Estimates, from a fitted model

For each compound: ML-estimated static dielectric constant; ML-estimated bandgap [eV]; ML-estimated volume per atom [Å³/atom]; ML-estimated point of fusion [kelvin]
HoTiNbO₆ = 25.6, 3.66, 11.9, 2000
Ca3Fe2TeO9 = 20.2, 2.30, 11.5, 1800
Pt₄CdCa₃O₁₂ = 12.6, 1.71, 11.8, 1600
Fe₄Se₈Sn = 18.0, 0.50, 21, 1100
NdTiSbS₆ = 44.6, 1.18, 22, 1200
Hf₃SnCl₈ = 9.0, 1.87, 25, 920
Cu4EuY3O10 = 14.6, 2.00, 12.8, 1800
Sm1.728Gd0.192Nd0.04Ce0.04MgGe2O7 = 13.3, 4.46, 12.9, 1800
AgTlS2 = 13.7, 1.31, 25, 880
Li₄Be₃P₃IO₁₂ = 5.7, 7.13, 11.8, 1400
PScS₂ = 11.6, 1.50, 21, 1300
YMg2TaTi2O10 = 21.7, 3.54, 11.3, 1900
Nd₄N₂Se₂S = 17.9, 1.82, 23, 1900
In0.9Ga0.1N = 12.6, 1.12, 15.0, 1600
RbLi2ScP2O8 = 8.9, 6.33, 12.4, 1400
Tl₃CuAsS₄ = 23.9, 1.38, 25, 710
La2ZnSnO6 = 22.1, 4.19, 13.1, 2000
Sr₂Tm₄Fe₄O₁₃ = 23.5, 1.78, 12.3, 1900
LaScSe₀.₀₃O₂.₉₇ = 28.1, 5.46, 13.3, 2600
InAlO3 = 11.4, 4.30, 10.7, 2200
MgSnP2 = 10.8, 1.92, 25, 1200
Ba4GdAl3O10 = 14.2, 5.59, 16.0, 2000
titanium orthosilicate = 11.9, 4.21, 10.8, 1700
V2Ca5Nb2O15 = 13.5, 3.29, 13.5, 1600
Al₀.₉₇In₀.₀₃N = 9.3, 5.65, 10.6, 2600
Ba5Ta2Nb2Se15 = 29.8, 0.97, 27, 1500
Ca₄MoN₄O = 14.6, 2.37, 15.3, 1800
Al₀.₉Ga₀.₁P = 9.9, 2.48, 20, 2100
GdPH₅CS₇ = 7.4, 3.30, 17.8, 700
Zn₁.₆₉Cu₁.₂₈SbAsO₈ = 9.1, 2.96, 12.2, 1400
LiYGeO₄ = 9.6, 5.69, 12.4, 1800
NSF = 4.90, 4.11, 17.0, 260